- sodium peroxide (101̄0)/barium stannate (110), coincidence cell 4: ML-r2SCAN+rVV10 with HSE06 band edges valence band discontinuity ΔE_v (positive if higher in NaO) 0.89 eV
- Cr₂Ni₉Sb (101) (#123): ML-r²SCAN γ_surf 2.13 J m-2